# Output of a DFT surrogate for real and hypothetical materials

When Ti3In4O12 in R-3 is calculated with ML-DFT (r2SCAN), the α_V/3 at 300 K is 7.9 ppm/°C.
We ran ML-r2SCAN, quasi-harmonic to first order on Cu2Ga3 in P4/mmm and found that its average linear CTE at 300 K (r2SCAN) is 20.3 ppm/°C.
When SiF2 in Pa-3 is calculated with ML-r2SCAN, quasi-harmonic to first order, the average linear CTE at 300 K (r2SCAN) is 28.7 ppm/°C.
We ran ML-r2SCAN, quasi-harmonic to first order on Ni12Co6VMn12 in C2/m and found that its average linear CTE at 300 K (r2SCAN) is 11.9 ppm/°C.
We ran ML-r2SCAN, quasi-harmonic to first order on NiNa6O4 in P63mc and found that its average linear CTE at 300 K (r2SCAN) is 21.9 ppm/°C.
We ran ML-r2SCAN, quasi-harmonic to first order on MgNb4O9 in P2/c and found that its average linear CTE at 300 K (r2SCAN) is 4.7 ppm/°C.
We ran ML-r2SCAN, quasi-harmonic to first order on Cu3Ti8Ta9SiB24 in R3m and found that its average linear CTE at 300 K (r2SCAN) is 6.1 ppm/°C.
We ran ML-DFT (r2SCAN) on LuScO3 in Pnma and found that its α_V/3 at 300 K is 7.7 ppm/°C.
We ran ML-DFT (r2SCAN) on SmOF in P4/nmm and found that its α_V/3 at 300 K is 12.1 ppm/°C.
We ran ML-r2SCAN, quasi-harmonic to first order on Mn7Re7Si16Ni2 in R3 and found that its average linear CTE at 300 K (r2SCAN) is 7.3 ppm/°C.
When Cr3Hf5N2 in R-3m is calculated with ML-r2SCAN, quasi-harmonic to first order, the average linear CTE at 300 K (r2SCAN) is 7.7 ppm/°C.
We ran ML-r2SCAN, quasi-harmonic to first order on ZrSc4Fe3 in Cccm and found that its average linear CTE at 300 K (r2SCAN) is 10.4 ppm/°C.
We ran ML-r2SCAN, quasi-harmonic to first order on BaTa2O6 in Pbam and found that its average linear CTE at 300 K (r2SCAN) is 7.8 ppm/°C.
When ordered Al0.5Ga1.5Fe2Pd3Pt9 in P-3m1 is calculated with ML-r2SCAN, quasi-harmonic to first order, the average linear CTE at 300 K (r2SCAN) is 10.2 ppm/°C.
We ran ML-r2SCAN, quasi-harmonic to first order on Ru6SnMn3Hf5 in P4/mmm and found that its average linear CTE at 300 K (r2SCAN) is 7.6 ppm/°C.
We ran ML-DFT (r2SCAN) on ScGe2 in Pnma and found that its α_V/3 at 300 K is 13.9 ppm/°C.
When W2SnZrN6 in P-3 is calculated with ML-DFT (r2SCAN), the α_V/3 at 300 K is 7.3 ppm/°C.
We ran ML-DFT (r2SCAN) on NbTiN2 in P4/mmm and found that its α_V/3 at 300 K is 7.8 ppm/°C.
When CaPt in Cmcm is calculated with ML-DFT (r2SCAN), the α_V/3 at 300 K is 13.7 ppm/°C.
We ran ML-DFT (r2SCAN) on Sn3Lu4O12 in R-3 and found that its α_V/3 at 300 K is 6.9 ppm/°C.
When ZnRuNiTi in Pmmm is calculated with ML-DFT (r2SCAN), the α_V/3 at 300 K is 9.4 ppm/°C.
When Cu15Na2Ba4Ge8 in Immm is calculated with ML-r2SCAN, quasi-harmonic to first order, the average linear CTE at 300 K (r2SCAN) is 18.8 ppm/°C.
When CrTmGe in I4/mmm is calculated with ML-DFT (r2SCAN), the α_V/3 at 300 K is 11.3 ppm/°C.
We ran ML-DFT (r2SCAN) on Al8Br7N15 in P4/nmm and found that its α_V/3 at 300 K is 8.1 ppm/°C.